Surrogate-model predictions

Task: estimate the ML-HSE06 result for the Be–Fe complex (BeC–FeC) in cubic diamond (C).
Answer: pairing energy for Be_C[0] + Fe_C[+1] -> (Be_C–Fe_C)[+1] (energy cost of separating the pair) 5.43 eV

Task: estimate the surrogate HSE06 result for the C–Se complex (CSi–SeO) in alpha-quartz SiO₂ (P3₂21).
Answer: pairing energy for Fermi level at the conduction band minimum (energy cost of separating the pair) 2.1 eV

Task: estimate the ML-estimated HSE06 result for the Be–In complex (BeHf–InHf) in m-HfO₂.
Answer: pairing energy for Be_Hf[0] + In_Hf[-1] -> (Be_Hf–In_Hf)[-1] (energy cost of separating the pair) 0.82 eV

Task: estimate the ML-predicted HSE06 result for the As–Sn complex (AsAl–SnAl) in wurtzite AlN (P6₃mc).
Answer: pairing energy for As_Al[-2] + Sn_Al[-1] -> (As_Al–Sn_Al)[-3] (energy cost of separating the pair) 0.27 eV

Task: estimate the ML-estimated HSE06 result for Zn on Al's site next to a vacancy of O in rhombohedral LaAlO3 (R-3c).
Answer: pairing energy for Zn_Al[-1] + V_O[+1] -> (Zn_Al–V_O)[0] (energy cost of separating the pair) 0.58 eV

Task: estimate the surrogate HSE06 result for the C–Ta complex (CZr–TaZr) in m-ZrO₂.
Answer: pairing energy for C_Zr[-3] + Ta_Zr[0] -> (C_Zr–Ta_Zr)[-3] (energy cost of separating the pair) 1.05 eV

Task: estimate the estimated HSE06 result for the S–C complex (S_N–Cᵢ) in α-GaN.
Answer: pairing energy for S_N[+1] + Cᵢ[0] -> (S_N–Cᵢ)[+1] (energy cost of separating the pair) -0.14 eV

Task: estimate the ML-estimated HSE06 result for Li on Zn's site next to Ti on Zn's site in InGaZnO4 (P2/m) (an ordered alloy).
Answer: pairing energy for Li_Zn[-1] + Ti_Zn[+2] -> (Li_Zn–Ti_Zn)[+1] (energy cost of separating the pair) 0.88 eV

Task: estimate the ML-predicted HSE06 result for the Bi–F complex (Bi_C–Fᵢ) in 4H-SiC (P6₃mc).
Answer: pairing energy for Bi_C[-1] + Fᵢ[-1] -> (Bi_C–Fᵢ)[-2] (energy cost of separating the pair) 0.32 eV

Task: estimate the surrogate HSE06 result for the Al–Cl complex (Al_W–Clᵢ) in tungstenite (WS₂) (P6₃/mmc).
Answer: pairing energy for Al_W[-2] + Clᵢ[+1] -> (Al_W–Clᵢ)[-1] (energy cost of separating the pair) 1.82 eV

Q: What does surrogate HSE06 give for the Hf–Na complex (HfCu–NaCu) in cuprite Cu₂O?
A: The pairing energy for neutral defects (energy cost of separating the pair) is 0.21 eV.

Q: What does ML-HSE06 give for the Ta–vacancy complex (TaB–VAs) in cubic BAs?
A: The pairing energy for Ta_B[+1] + V_As[-1] -> (Ta_B–V_As)[0] (energy cost of separating the pair) is 3.04 eV.

Q: What does surrogate HSE06 give for the B–Fe complex (BLa–FeLa) in hexagonal La₂O₃ (P-3m1)?
A: The pairing energy for B_La[0] + Fe_La[+1] -> (B_La–Fe_La)[+1] (energy cost of separating the pair) is 0.59 eV.

Q: What does estimated HSE06 give for the Mg–Zn complex (MgZr–ZnZr) in HfZrO₄ (Pc) (an ordered alloy)?
A: The pairing energy for Mg_Zr[-2] + Zn_Zr[-2] -> (Mg_Zr–Zn_Zr)[-4] (energy cost of separating the pair) is -0.44 eV.

Task: estimate the ML-estimated HSE06 result for the Nb–K complex (Nb_Ga–Kᵢ) in cubic GaP.
Answer: pairing energy for Fermi level in the middle of the gap (energy cost of separating the pair) 0.27 eV

Task: estimate the surrogate HSE06 result for F on O's site next to P on O's site in MgO (Fm-3m).
Answer: pairing energy for F_O[+1] + P_O[+1] -> (F_O–P_O)[+2] (energy cost of separating the pair) -0.13 eV

Task: estimate the estimated HSE06 result for the Ag–vacancy complex (AgZn–VZn) in zincite (ZnO).
Answer: pairing energy for Ag_Zn[0] + V_Zn[-1] -> (Ag_Zn–V_Zn)[-1] (energy cost of separating the pair) 0.68 eV

Task: estimate the estimated HSE06 result for the Cu–vacancy complex (CuGa–VGa) in zinc blende GaSb.
Answer: pairing energy for neutral defects (energy cost of separating the pair) 0.53 eV

Task: estimate the ML-HSE06 result for the P–Cu complex (P_S–Cuᵢ) in 2H-MoS₂ (P6₃/mmc).
Answer: pairing energy for neutral defects (energy cost of separating the pair) 2.01 eV

Task: estimate the ML-predicted HSE06 result for the Hf–Cr complex (Hf_In–Crᵢ) in bixbyite In₂O₃ (Ia-3).
Answer: pairing energy for Hf_In[+1] + Crᵢ[0] -> (Hf_In–Crᵢ)[+1] (energy cost of separating the pair) 0.11 eV

Task: estimate the estimated HSE06 result for Be on Si's site next to Y on Hf's site in HfSiO4 (I41/amd).
Answer: pairing energy for neutral defects (energy cost of separating the pair) 1.09 eV

Task: estimate the ML-HSE06 result for the Hf–Sc complex (HfW–ScW) in 2H-WSe₂.
Answer: pairing energy for neutral defects (energy cost of separating the pair) 0.73 eV

Q: What does surrogate HSE06 give for Nb on Si's site next to interstitial Fe in Si2N2O (Cmc21)?
A: The pairing energy for Nb_Si[+1] + Feᵢ[+1] -> (Nb_Si–Feᵢ)[+2] (energy cost of separating the pair) is -0.55 eV.

Task: estimate the ML-predicted HSE06 result for the Y–Cl complex (Y_Ga–Clᵢ) in β-Ga₂O₃.
Answer: pairing energy for Y_Ga[0] + Clᵢ[+1] -> (Y_Ga–Clᵢ)[+1] (energy cost of separating the pair) 0.28 eV

Task: estimate the ML-predicted HSE06 result for the Mg–Fe complex (Mg_Ge–Feᵢ) in alpha-quartz GeO₂ (P3₁21).
Answer: pairing energy for Fermi level in the middle of the gap (energy cost of separating the pair) 3.15 eV

Task: estimate the ML-HSE06 result for Cl on N's site next to Zr on B's site in BN (F-43m).
Answer: pairing energy for Cl_N[+2] + Zr_B[+1] -> (Cl_N–Zr_B)[+3] (energy cost of separating the pair) -1.31 eV

Task: estimate the ML-HSE06 result for the Na–Sn complex (NaCd–SnCd) in zinc blende CdTe (F-43m).
Answer: pairing energy for Fermi level in the middle of the gap (energy cost of separating the pair) 0.62 eV

Q: What does surrogate HSE06 give for the I–N complex (I_O–Nᵢ) in anatase (TiO₂)?
A: The pairing energy for Fermi level at the conduction band minimum (energy cost of separating the pair) is 0.13 eV.

Task: estimate the ML-estimated HSE06 result for the P–Sn complex (PSr–SnSr) in tetragonal SrTiO₃ (I4/mcm).
Answer: pairing energy for P_Sr[+1] + Sn_Sr[0] -> (P_Sr–Sn_Sr)[+1] (energy cost of separating the pair) 0.51 eV

Task: estimate the estimated HSE06 result for the B–Sc complex (BSi–ScSi) in zinc blende SiGe (F-43m) (an ordered alloy).
Answer: pairing energy for neutral defects (energy cost of separating the pair) -0.18 eV

Task: estimate the ML-estimated HSE06 result for Ag on Al's site next to K on Al's site in alpha-Al2O3 (R-3c).
Answer: pairing energy for Ag_Al[-1] + K_Al[0] -> (Ag_Al–K_Al)[-1] (energy cost of separating the pair) 1.16 eV

Task: estimate the surrogate HSE06 result for the La–Y complex (LaIn–YIn) in zinc blende InP.
Answer: pairing energy for Fermi level at the valence band maximum (energy cost of separating the pair) -0.04 eV